Values estimated by a neural network for materials that may not exist

When K3Ba2USe6 (C2/m) is calculated with ML-r2SCAN+rVV10 shifted to the HSE06 gap, the optical absorption edge at 10 μm⁻¹ (direct transitions only) is 2.83 eV. When Ho4Bi3 (C2/m) is calculated with ML-r2SCAN+rVV10, the interband part of Im ε(ω) at a photon energy of 3 eV is 13.4.